Please note that all values here are machine-learned estimates of the indicated method's results, not actual calculations or measurements. Some random noise has been added.

The ML-estimated r2SCAN+rVV10 result for the relaxed adhesion energy (work per area to split the interface, minimized over which surface keeps the impurity) of CoAl(110) on Ta-ended tungsten carbide-type TaN(10-11) with B at 0.31 monolayer coverage trapped beneath the film (remark: this method has passed no lab check, and failed one on pairs that react) is 5.0 J/m².
For the best-site segregation energy (interface minus semiconductor interior) of the Cl_i defect sitting between the Sb film and the Si(111) surface (remark: an idealized interface), ML-estimated r2SCAN yields -4.1 eV.
With the ML-estimated r2SCAN functional, the interface segregation energy (referenced to the dopant inside the semiconductor, negative if the best interface site attracts it) for a single Al atom replacing Si located at the Si(111)/Cr3Ga boundary (remark: an idealized interface) works out to -1.3 eV.
At the ML-estimated r2SCAN level, the segregation energy per atom (most stable interface position minus a position inside the semiconductor) for substitutional Sb on the Si site at the buried interface of Yb-covered Si(110) (remark: an idealized interface) is about -1.7 eV.
Result for the nearest-neighbour configuration of a single B interstitial and the vanadium interstitial in Ge, ML-estimated HSE06 level, pair binding energy (neutral charge states, negative if unbound): 1.87 eV.
ML-estimated HSE06 puts the neutral complex binding energy for the first-neighbour pair formed by one Y atom in place of a host Sn atom and C on the O sublattice in litharge-type SnO at 0.1 eV.
In the case of a single Cr interstitial next to the Li_i defect in ZnS (remark: all defects neutral), the defect-pair binding energy from ML-estimated HSE06 is 0.9 eV.
For an interstitial Mo atom at the junction of Ni5Ga3 and Si(001) (remark: an idealized interface), the bulk-to-interface transfer energy (dopant energy at the best interface site minus that in the semiconductor) expected from ML-estimated r2SCAN is -2.50 eV.
For the 1NN complex of one Cu atom in an interstitial position with Si occupying one O site in Cu2O, we find the ML-estimated HSE06 binding energy (separated minus paired, all defects neutral) to be 1.8 eV.
The ML-estimated HSE06 prediction for the neutral-pair binding energy (positive when the pair is more stable than its separate neutral parts) of a pair of adjacent defects in SiGe, ordered as zinc blende (the real alloy is random) comprising one Na atom in an interstitial position and the Ga_Ge substitutional defect is 1.1 eV.
For the neutral complex binding energy of Co at a site normally held by C and Cr substituting for C in adjacent positions in the diamond lattice, ML-estimated HSE06 yields about 1.25 eV.
Evaluating the interfacial dopant segregation energy for Nb at an interstitial site where Be (hcp) meets Si(110) (remark: an idealized interface) with ML-estimated r2SCAN gives -2.8 eV.
Method: ML-estimated HSE06; property: binding energy (cost of moving the two defects far apart, all species neutral); structure: SiGe, ordered as zinc blende (the real alloy is random) with Cr occupying one Ge site sitting right next to Ru substituting for Ge; value: about 0.3 eV.
